ML-HSE predicts that a S vacancy in GaS [C2/m] (remark: further charges may be stable) has a (0/-) CTL above the VBM of 1.90 eV.